compound; space group; method; remark; result
Ba2SiTe5; No. 8; ML-r2SCAN+rVV10; -; ΔHf -1.06 eV atom⁻¹
glassy Si0.45Fe0.43Ta0.12; -; ML-DFT-r2SCAN; "a learned potential made the glass; the modulus is about 15% above a fully relaxed glass's"; Young's modulus 176 GPa